Machine-learning estimates, not calculations

Task: estimate the estimated HSE06 result for Ni on Al's site next to Ti on Al's site in wurtzite AlN (space group P63mc) (remark: shallow levels aren't counted).
Answer: transition level above valence band (0/-1) 3.96 eV

Task: estimate the surrogate HSE06 result for the In-H pair ($\mathrm{In_{Zr}}$–$\mathrm{H_{i}}$) in monoclinic zirconium oxide (space group P2$_{1}$/c, No. 14) (remark: shallow levels aren't counted).
Answer: transition level above valence band (0/-2) 4.27 eV

Q: What does ML-predicted HSE06 give for Be on Si's site next to S on Si's site in 4H-SiC (space group P63mc) (remark: shallow levels aren't counted)?
A: The transition level above valence band (0/-1) is 2.8 eV.

Task: estimate the estimated HSE06 result for Mg on Si's site next to S on O's site in Si2N2O (space group Cmc21) (remark: shallow levels aren't counted).
Answer: transition level above valence band (+3/+2) 0.74 eV

Task: estimate the estimated HSE06 result for the Nb-Ni pair ($\mathrm{Nb_{Al}}$–$\mathrm{Ni_{i}}$) in α-aluminium oxide (remark: shallow levels aren't counted).
Answer: transition level above valence band (-2/-3) 8.11 eV

Task: estimate the ML-predicted HSE06 result for the La-vacancy pair (LaZr–VZr) in hafnium zirconate (HfZrO$_{4}$) (space group Pc, No. 7) (an ordered alloy) (remark: shallow levels aren't counted).
Answer: transition level above valence band (+1/0) 0.74 eV

Task: estimate the ML-predicted HSE06 result for the W-Be pair ($\mathrm{W_{Ga}}$–$\mathrm{Be_{i}}$) in gallium(III) arsenide (GaAs) (remark: shallow levels aren't counted).
Answer: transition level above valence band (+2/+1) 0.59 eV

Q: What does ML-HSE06 give for the Al-Re pair (AlMo–ReMo) in molybdenite (molybdenum(IV) sulfide) (space group P6$_{3}$/mmc, No. 194) (remark: shallow levels aren't counted)?
A: The transition level above valence band (-1/-2) is 0.67 eV.

Task: estimate the ML-HSE06 result for P on Hf's site next to Zr on Hf's site in monoclinic HfO2 (space group P21/c) (remark: shallow levels aren't counted).
Answer: transition level above valence band (-1/-3) 5.04 eV

Q: What does estimated HSE06 give for the Nb-Sc pair (NbZn–ScZn) in zinc(II) oxide (ZnO) (remark: shallow levels aren't counted)?
A: The transition level above valence band (+4/+3) is 1.08 eV.